Machine-learning estimates, not calculations

P42/mnm RuO2(100) on P-421c Pd4Se(110) was studied in ML-predicted r²SCAN+rVV10, where its work of separation (WoS) equals 2 J m⁻².
Within ML-predicted r²SCAN+rVV10, the tetragonal CuGaS2(110)/orthorhombic Y3TaO7(100) interface is found to have a work of separation (WoS) of 0.97 J m⁻².
P63/mmc Ti2GaC(0001) on I4/mmm Pt2Si(100) was studied in ML-predicted r²SCAN+rVV10, where its work of separation (WoS) equals 4.7 J m⁻².
Within ML-predicted r²SCAN+rVV10, the hexagonal AlN(0001)B/6H SiC(0001)B interface is found to have a work of separation (WoS) of 4.1 J m⁻².
Within ML-predicted r²SCAN+rVV10, the hexagonal MgB2(0001)/hcp Tl(10-11) interface is found to have a work of separation (WoS) of 1.75 J m⁻².
Within ML-predicted r²SCAN+rVV10, Pm-3m HfIr3(110) on Cmcm BaPd(010) is found to have a work of separation (WoS) of 2.23 J m⁻².
the cubic CsBr(100)/cubic TiNiSn(110) interface was studied in ML-predicted r²SCAN+rVV10, where its work of separation (WoS) equals 0.81 J m⁻².
the tetragonal Ni3P(100)/orthorhombic Rb2ZnCl4(010) interface was studied in ML-predicted r²SCAN+rVV10 (remark: this method failed a lab check: work of separation), where its work of separation (WoS) equals 0.55 J m⁻².
the orthorhombic SrSn(001)/fcc Rh(111) interface was studied in ML-predicted r²SCAN+rVV10, where its work of separation (WoS) equals 2.42 J m⁻².
the C15 PrMg2(111)/cubic Sc3InN(100) interface was studied in ML-predicted r²SCAN+rVV10, where its work of separation (WoS) equals 1.92 J m⁻².
the cubic RbF(100)/monoclinic NdS2(010) interface was studied in ML-predicted r²SCAN+rVV10, where its work of separation (WoS) equals 0.57 J m⁻².
the cubic Cu3Au(111)/fcc Ac(111) interface was studied in ML-predicted r²SCAN+rVV10, where its work of separation (WoS) equals 2.57 J m⁻².
Within ML-predicted r²SCAN+rVV10, the cubic NiAl(110)/InSe(0001) (P-6m2) interface (remark: this method failed a lab check: work of separation) is found to have a work of separation (WoS) of 0.35 J m⁻².
the hexagonal NbAu2(11-20)/bcc Mo(110) interface was studied in ML-predicted r²SCAN+rVV10, where its work of separation (WoS) equals 4.85 J m⁻².
Within ML-predicted r²SCAN+rVV10, the trigonal Ag2F(01-11)/monoclinic AlNbO4(110) interface (remark: this method failed a lab check: work of separation) is found to have a work of separation (WoS) of 1.25 J m⁻².
Pm-3m FeNi3(110) on Pm-3m PbTiO3(110) was studied in ML-predicted r²SCAN+rVV10 (remark: this method failed a lab check: work of separation), where its work of separation (WoS) equals 1.88 J m⁻².
the monoclinic InTaO4(010)/orthorhombic SrBi2Ta2O9(100) interface was studied in ML-predicted r²SCAN+rVV10, where its work of separation (WoS) equals 1.29 J m⁻².
Within ML-predicted r²SCAN+rVV10, Pm-3m TiRe(110) on P63/mmc Pt2B(0001) is found to have a work of separation (WoS) of 5.31 J m⁻².
the cubic MgAu(110)/hexagonal MoSe2(0001) interface was studied in ML-predicted r²SCAN+rVV10 (remark: this method failed a lab check: work of separation), where its work of separation (WoS) equals 0.62 J m⁻².
the cubic LaSn3(111)/MoSi2-type TaNi2(110) interface was studied in ML-predicted r²SCAN+rVV10, where its work of separation (WoS) equals 2.79 J m⁻².
Within ML-predicted r²SCAN+rVV10, Cmcm ScSi(111) on Cmcm BaPdS2(010) (remark: this method failed a lab check: work of separation) is found to have a work of separation (WoS) of 0.99 J m⁻².
Within ML-predicted r²SCAN+rVV10, Fd-3m ZnAl2O4(110) on Cc BiScO3(010) is found to have a work of separation (WoS) of 2.23 J m⁻².
the orthorhombic PtGe(011)/hexagonal Ta2GaC(0001) interface was studied in ML-predicted r²SCAN+rVV10, where its work of separation (WoS) equals 3.63 J m⁻².
Within ML-predicted r²SCAN+rVV10, the orthorhombic Nb3B4(101)/tetragonal ZrO2(101) interface (remark: this method failed a lab check: work of separation) is found to have a work of separation (WoS) of 2.55 J m⁻².